These calculated values have been blurred a little, so none is exact.

For a N_O-Sr_Hf pair in monoclinic HfO₂ (P2₁/c, No. 14), we find the approximate PBE0 binding energy E_b (isolated defects minus complex) for N_O⁴⁺ + Sr_Hf²⁻ -> (N_O–Sr_Hf)²⁺ to be about 2.89 eV.
Evaluating the binding energy E_b (isolated defects minus complex) for Hf_Al¹⁻ + Si_Al¹⁻ -> (Hf_Al–Si_Al)²⁻ for a Hf_Al-Si_Al pair in theta-Al₂O₃ (C2/m, No. 12) with approximate HSE06 gives about 1.01 eV.
Here the binding energy E_b (isolated defects minus complex) for B_Ga⁰ + Sn_Ga¹⁺ -> (B_Ga–Sn_Ga)¹⁺ for B on Ga's site next to Sn on Ga's site in zinc-blende GaAs (F-43m) is given by approximate r2SCAN as 0.4 eV.
Going by approximate HSE06, the binding energy E_b (isolated defects minus complex) for La_Hf¹⁻ + Ta_Hf³⁻ -> (La_Hf–Ta_Hf)⁴⁻ for a La_Hf-Ta_Hf pair in ferroelectric orthorhombic HfO₂ (remark: some electrons of La_Hf–Ta_Hf(-4) may be the host's own; La_Hf–Ta_Hf(-4) may not be converged; some electrons of Ta_Hf(-3) may be the host's own) should be 0.34 eV.
Going by approximate HSE06, the binding energy E_b (isolated defects minus complex) for Fermi level in the middle of the gap for a Ga_Si-Ga_Si pair in alpha-quartz SiO₂ (P3₂21, No. 154) should be -0.81 eV.
Estimated binding energy E_b (isolated defects minus complex) for Fermi level at the conduction band minimum for a Na_Ca-Na_Ca pair in cubic CaF₂ (approximate HSE06): -0.33 eV.
Note on a V_Mo-V_Mo pair in molybdenite (MoS₂) (P6₃/mmc, No. 194) (remark: v_Mo–v_Mo(-1) can rearrange into a lower defect; v_Mo–v_Mo can rearrange into a lower defect; the host may rearrange around v_Mo–v_Mo(-1)): binding energy E_b (isolated defects minus complex) for V_Mo¹⁻ + V_Mo⁰ -> (V_Mo–V_Mo)¹⁻ with approximate HSE06 is 2.96 eV.
Within approximate r2SCAN, the binding energy E_b (isolated defects minus complex) for As_Si¹⁺ + Ga_Si¹⁻ -> (As_Si–Ga_Si)⁰ for an As_Si-Ga_Si pair in diamond cubic Si (Fd-3m, No. 227) comes to 0.34 eV.
For the binding energy E_b (isolated defects minus complex) for Fermi level at the host's own trapped hole's level of Sc on Hf's site next to a vacancy of O in HfO2 (Pca21) (remark: the host may rearrange around Sc_Hf(+1)), approximate HSE06 yields 0.18 eV.
In the case of N on O's site next to interstitial Cu in monoclinic HfO2 (P21/c) (remark: the host may rearrange around N_O–Cu_i(-2)), the binding energy E_b (isolated defects minus complex) for N_O¹⁻ + Cuᵢ¹⁻ -> (N_O–Cuᵢ)²⁻ from approximate r2SCAN is about 0.18 eV.
We consider a Cl_O-N_O pair in baddeleyite (ZrO₂), for which the approximate HSE06 binding energy E_b (isolated defects minus complex) for Cl_O⁰ + N_O¹⁻ -> (Cl_O–N_O)¹⁻ is -0.02 eV.
If approximate HSE06 is used for a Si_Ga-Si_Ga pair in zinc-blende GaP (F-43m, No. 216), the resulting binding energy E_b (isolated defects minus complex) for Si_Ga¹⁺ + Si_Ga¹⁺ + 2 e⁻ -> (Si_Ga–Si_Ga)⁰ is about 0.6 eV.
Applied to a P_Te-V_Cd pair in zinc-blende CdTe (F-43m, No. 216) (remark: the host may rearrange around P_Te–v_Cd(-1); P_Te–v_Cd can rearrange into a lower defect), approximate r2SCAN gives the binding energy E_b (isolated defects minus complex) for P_Te¹⁻ + V_Cd⁰ -> (P_Te–V_Cd)¹⁻ as about 0.3 eV.
For the binding energy E_b (isolated defects minus complex) for Al_Si⁰ + Mg_Si¹⁺ -> (Al_Si–Mg_Si)¹⁺ of an Al_Si-Mg_Si pair in alpha-quartz SiO₂ (P3₂21, No. 154) (remark: the host may rearrange around Al_Si–Mg_Si(+1); the host may rearrange around Mg_Si(+1); a lower state of Mg_Si(+1) may be missing), approximate r2SCAN yields about 1.3 eV.
Going by approximate HSE06, the binding energy E_b (isolated defects minus complex) for Fermi level in the middle of the gap for a S_P-Sn_In pair in ZB InP should be about -0.7 eV.
